Estimates for ideal, clean interfaces

crystal, method, remark, result
Pnma IrGe(101) on I41/amd WB(001), surrogate r²SCAN+rVV10, -, interface separation energy 3.57 J m-2
cubic RuAl (100)/orthorhombic BaMgF4 (010) stack, surrogate r²SCAN+rVV10, this method failed a lab check: work of separation, interface separation energy 0.67 J m-2
cubic V3Ge (100)/tetragonal WSi2 (001) stack, surrogate r²SCAN+rVV10, -, interface separation energy 4.36 J m-2
tetragonal MgSiAs2 (001)/trigonal CaMg2As2 (10-11) stack, surrogate r²SCAN+rVV10, -, interface separation energy 0.71 J m-2
L12 VIr3 (110)/perovskite GdScO3 (100) stack, surrogate r²SCAN+rVV10, this method failed a lab check: work of separation, interface separation energy 2.84 J m-2
Fm-3m Pt(110) on P63/mmc Zn(0001), surrogate r²SCAN+rVV10, -, interface separation energy 4.12 J m-2
HfN (001)/Pt (111) interface, surrogate r²SCAN+rVV10, "this method has passed no lab check, and failed one on pairs that react", work of interfacial separation per unit area 4.55 J m-2
P42/mnm RuO2(110) on I4/mmm TaNi2(112), surrogate r²SCAN+rVV10, -, interface separation energy 4.78 J m-2
Hf-terminated SrHfO3 (101)/Re (0001) interface, surrogate r²SCAN+rVV10, this method failed a lab check: a work of adhesion's change between two substrates, work of interfacial separation per unit area 1.52 J m-2
orthorhombic NiSi (111)/fcc Cu (100) stack, surrogate r²SCAN+rVV10, -, interface separation energy 3.45 J m-2
tetragonal CoPt (101)/1T-PtTe2 (0001) stack, surrogate r²SCAN+rVV10, -, interface separation energy 1.62 J m-2
CoSi (110)/Sr (111) interface, surrogate r²SCAN+rVV10, "this method has passed no lab check, and failed one on pairs that react", work of interfacial separation per unit area 2.07 J m-2
hexagonal Hf5Si3 (0001)/α-SrUO4 (01-12) stack, surrogate r²SCAN+rVV10, this method failed a lab check: work of separation, interface separation energy 2.92 J m-2
hexagonal Zr5Ge3 (10-10)/tetragonal PbTiO3 (100) stack, surrogate r²SCAN+rVV10, this method failed a lab check: work of separation, interface separation energy 2.82 J m-2
tetragonal YB4 (001)/body-centered tetragonal In (110) stack, surrogate r²SCAN+rVV10, -, interface separation energy 2 J m-2
spinel ZnCr2O4 (100)/kesterite Cu2ZnGeTe4 (001) stack, surrogate r²SCAN+rVV10, -, interface separation energy 1.21 J m-2